Estimated by a model fitted to DFT

GaP, Cl-for-P substitution adjacent to a Se-for-P substitution by ML-DFT-HSE06 → association energy (positive means attraction) for Cl(P)^• + Se(P)^• ⇌ (Cl(P)-Se(P))^•• -0.23 eV
3C-SiC in F-43m, No. 216, S-for-Si substitution adjacent to a vanadium-for-C substitution by surrogate DFT-HSE06 → association energy (positive means attraction) for S(Si)^•• + vanadium(C)^• ⇌ (S(Si)-vanadium(C))^••• -0.13 eV
wurtzite ZnO in P63mc, Ga on Zn's site next to Hf on Zn's site by ML-DFT-HSE06 → association energy (positive means attraction) for Ga(Zn)^• + Hf(Zn)^•• ⇌ (Ga(Zn)-Hf(Zn))^••• -0.87 eV
o-HfO2 in Pca21, No. 29, Lu-for-Hf substitution adjacent to a Fe interstitial defect by ML-predicted DFT-HSE06 → association energy (positive means attraction) for neutral pair from neutral constituents 3.43 eV
β-Ga2O3, As-for-O substitution adjacent to a Ge-for-Ga substitution by ML-DFT-HSE06 → association energy (positive means attraction) for As(O)^••• + Ge(Ga)^• ⇌ (As(O)-Ge(Ga))^•••• -1.16 eV
ordered Hf0.5Zr0.5O2 in Pc, No. 7, K-for-Hf substitution adjacent to a Sb-for-Hf substitution, alloy in an ordered configuration by ML-DFT-HSE06 → association energy (positive means attraction) for K(Hf)′′′ + Sb(Hf)′ ⇌ (K(Hf)-Sb(Hf))′′′′ -0.12 eV
α-Al2O3 in R-3c, No. 167, Y-for-Al substitution adjacent to a Be interstitial defect by ML-estimated DFT-HSE06 → association energy (positive means attraction) for neutral pair from neutral constituents 0.48 eV
C in Fd-3m, Bi on C's site next to O on C's site by ML-predicted DFT-HSE06 → association energy (positive means attraction) for Bi(C)^• + O(C)^× ⇌ (Bi(C)-O(C))^• 4.03 eV
zircon-type HfSiO4, B-for-Si substitution adjacent to a Sb-for-Si substitution by surrogate DFT-HSE06 → association energy (positive means attraction) for B(Si)′ + Sb(Si)^• ⇌ (B(Si)-Sb(Si))^× 0.53 eV
cubic Y2O3 in Ia-3, No. 206, Mo-for-Y substitution adjacent to a Ta-for-Y substitution by surrogate DFT-HSE06 → association energy (positive means attraction) for Mo(Y)^•• + Ta(Y)^•• ⇌ (Mo(Y)-Ta(Y))^•••• -0.66 eV
bixbyite In2O3, K-for-In substitution adjacent to a S-for-O substitution by surrogate DFT-HSE06 → association energy (positive means attraction) for EF = Ev + Eg/2 3.07 eV
ZrSiO4 in I41/amd, No. 141, Al-for-Si substitution adjacent to a Li interstitial defect by surrogate DFT-HSE06 → association energy (positive means attraction) for Al(Si)^× + Li(i)^• ⇌ (Al(Si)-Li(i))^• 0.26 eV
hexagonal BN, B vacancy adjacent to a vanadium interstitial defect by ML-DFT-HSE06 → association energy (positive means attraction) for V(B)′′ + vanadium(i)^• ⇌ (V(B)-vanadium(i))′ 6.62 eV
wurtzite GaN in P63mc, B on Ga's site next to interstitial Co by ML-predicted DFT-HSE06 → association energy (positive means attraction) for p-type limit, EF = Ev 1.34 eV
AlN, Nb-for-Al substitution adjacent to a Se-for-N substitution by estimated DFT-HSE06 → association energy (positive means attraction) for Nb(Al)^• + Se(N)^• ⇌ (Nb(Al)-Se(N))^•• -0.23 eV
alpha-quartz SiO2, Ge-for-Si substitution adjacent to a Sr-for-Si substitution by ML-DFT-HSE06 → association energy (positive means attraction) for Ge(Si)^× + Sr(Si)^× ⇌ (Ge(Si)-Sr(Si))^× 0.48 eV
2H-WS2 in P63/mmc, In on W's site next to Ti on W's site by ML-predicted DFT-HSE06 → association energy (positive means attraction) for neutral pair from neutral constituents 0.1 eV
sphalerite (ZnS), Na-for-Zn substitution adjacent to a Nb-for-Zn substitution by surrogate DFT-HSE06 → association energy (positive means attraction) for Na(Zn)′ + Nb(Zn)^× ⇌ (Na(Zn)-Nb(Zn))′ 0.11 eV
Si, substitutional Ag impurity adjacent to a substitutional Bi impurity by estimated DFT-HSE06 → association energy (positive means attraction) for neutral pair from neutral constituents 1.16 eV
bromellite (BeO), Cu-for-Be substitution adjacent to a Ti-for-Be substitution by ML-estimated DFT-HSE06 → association energy (positive means attraction) for EF = Ev + Eg/2 1.09 eV
cubic Sc2O3 in Ia-3, Ge on Sc's site next to S on O's site by ML-DFT-HSE06 → association energy (positive means attraction) for neutral pair from neutral constituents 1.07 eV
hexagonal La2O3 in P-3m1, Cd on La's site next to K on La's site by ML-predicted DFT-HSE06 → association energy (positive means attraction) for Cd(La)^× + K(La)^× ⇌ (Cd(La)-K(La))^× 0.9 eV
InP, O-for-P substitution adjacent to a Zr-for-In substitution by ML-estimated DFT-HSE06 → association energy (positive means attraction) for p-type limit, EF = Ev -0.09 eV
beta-Si3N4, Zr-for-Si substitution adjacent to a H interstitial defect by ML-estimated DFT-HSE06 → association energy (positive means attraction) for p-type limit, EF = Ev 0.31 eV